Surrogate-model predictions

| crystal | method | remark | result |
|---|---|---|---|
| YMg(100) [Pm-3m] on TaAs(001) [I41md] | ML-r²SCAN+rVV10 | - | work per unit area to separate the interface into two free surfaces 3.22 J m-2 |
| CuGaSe2(110) [I-42d] on CsPbCl3(110) [Pm-3m] | ML-r²SCAN+rVV10 | - | work per unit area to separate the interface into two free surfaces 0.35 J m-2 |
| Pnma Ni2Ge(001) on Fm-3m ZrB12(110) | ML-r²SCAN+rVV10 | - | work per unit area to separate the interface into two free surfaces 4.33 J m-2 |
| ZrW2(110) [Fd-3m] on LaGaO3(100) [Pnma] | ML-r²SCAN+rVV10 | this method failed a lab check: work of separation | work per unit area to separate the interface into two free surfaces 3.03 J m-2 |
| Pt(100) [Fm-3m] on ZrTe5(010) [Cmcm] | ML-r²SCAN+rVV10 | - | work per unit area to separate the interface into two free surfaces 1.77 J m-2 |
| Mo-ended Mo3Si(001)–Pb(111) interface | ML-r²SCAN+rVV10 | this method has passed no lab check, and failed one on pairs that react | reversible work per unit area to separate the interface into two free surfaces 2.13 J m-2 |
| MgCO3(10−14)–NiAl(110) interface | ML-r²SCAN+rVV10 | this method failed a lab check: a work of adhesion's change between two substrates | reversible work per unit area to separate the interface into two free surfaces 0.48 J m-2 |
| TiO2(110) [P42/mnm] on Zn2SnO4(100) [Imma] [spinel (110)] | ML-r²SCAN+rVV10 | - | work per unit area to separate the interface into two free surfaces 1.46 J m-2 |
| Fm-3m Pt(110) on R-3m B13C2(0001) | ML-r²SCAN+rVV10 | - | work per unit area to separate the interface into two free surfaces 4.54 J m-2 |
| InSe(0001) [R3m] on HfO2(111) [Fm-3m] | ML-r²SCAN+rVV10 | - | work per unit area to separate the interface into two free surfaces 0.27 J m-2 |
| Li3PO4(110)–Sc(0001) interface | ML-r²SCAN+rVV10 | this method failed a lab check: a work of adhesion's change between two substrates | reversible work per unit area to separate the interface into two free surfaces 0.91 J m-2 |
| LiPb(10-11) [R-3m] on PtGe(001) [Pnma] | ML-r²SCAN+rVV10 | - | work per unit area to separate the interface into two free surfaces 1.78 J m-2 |